Estimated by a model fitted to DFT

the cubic PrCd (110)/tetragonal ZnIn$_{2}$Se$_{4}$ (100) interface was studied in ML-r²SCAN+rVV10 (remark: this method failed a lab check: work of separation), where its work of separation (WoS) equals 1.6 J/m2. Pbca PdS2(001) on F-43m GaAs(110) was studied in ML-r²SCAN+rVV10, where its work of separation (WoS) equals 0.3 J/m2. the cubic YPt$_{3}$ (110)/cubic PaN (100) interface was studied in ML-r²SCAN+rVV10, where its work of separation (WoS) equals 4.1 J/m2. the hexagonal Zr$_{2}$InN (0001)/cubic NiAl (110) interface was studied in ML-r²SCAN+rVV10, where its work of separation (WoS) equals 4.1 J/m2.